Cd0.05Ga0.83Sb0.95Te0.17 is characterized by a room-temperature ML-estimated band gap of 0.29 eV.
Pr0.99Lu0.01OCl is characterized by a room-temperature ML-estimated band gap of 4.64 eV.
VB₀.₉₇O₀.₀₃ is characterized by a room-temperature ML-estimated melting point of 3300 K.
SeNi₃ is characterized by a room-temperature ML-estimated bulk modulus B of 139 GPa.